Estimates, from a fitted model

Each compound, then its ML-estimated electronic dielectric constant
LaMgPO is 6.6
iron copper aluminum sulfide Fe0.7Cu0.3Al2S4 (No. 227) is 7.0
MgSiSb2 is 10.4
cobalt oxide Co2O3 is 8.2
PtBr4 (Pbca) is 5.7
aluminum indium nitride Al0.69In0.31N is 4.70
Co2CdO4 is 5.8
Al3Ga5N8 is 4.68
iron zinc tin chloride Fe0.9Zn0.1SnCl6 is 3.46
ZnSiF6 is 1.97
Ge2In2Te4S is 14.6
SiAs2O7 is 3.02
strontium magnesium oxide Sr0.89Mg0.11O (No. 225) is 3.45
cadmium zinc arsenide Cd0.98Zn0.02As2 is 11.3
cobalt chromium oxide CoCrO3 is 6.9
zinc iron selenide ZnFe2Se4 is 9.8
K3ZnIn3S7 is 4.34
lutetium zirconium selenide Lu2Zr2Se7 is 8.7
Al0.9In0.1N is 4.34
ZnGaO(AlO3) is 3.30
BiMnSbSe4 is 14.7
tantalum zinc selenide Ta2ZnSe5 is 13.3
iron copper chromium sulfide Fe0.59Cu0.41Cr2S4 is 11.7
ZnSi2B2IrO10 is 3.14